Surrogate-model predictions

crystal & method & remark & work of separation W$_{sep}$ [J/m²] \\
\hline
P6222 TaGe2(10-10) on Im-3m Ta(100) & surrogate r2SCAN+rVV10 & - & 4.12 \\
orthorhombic BiTi$_{8}$O$_{7}$(010)/cubic LuMg(111) interface & surrogate r2SCAN+rVV10 & - & 1.9 \\
hexagonal NbB$_{2}$(0001)/cubic TiN(100) interface & surrogate r2SCAN+rVV10 & - & 3.07 \\
cubic Ir$_{3}$Ge$_{7}$(110)/cubic Ti$_{2}$C(110) interface & surrogate r2SCAN+rVV10 & - & 4.61 \\
TiAl(101) on C-terminated antiperovskite-type Ti$_{3}$AlC(001) & surrogate r2SCAN+rVV10 & this method has passed no lab check, and failed one on pairs that react & 3.39 \\
tetragonal Pt$_{3}$Ge(101)/hexagonal MoN(11$\bar{2}$0) interface & surrogate r2SCAN+rVV10 & - & 3.3 \\
CaCu5-type ThIr$_{5}$(10$\bar{1}$0)/hexagonal Tm(10$\bar{1}$1) interface & surrogate r2SCAN+rVV10 & - & 4.88 \\
MoSi2-type TaNi$_{2}$(001)/cubic ZrIr$_{3}$(110) interface & surrogate r2SCAN+rVV10 & - & 5.09 \\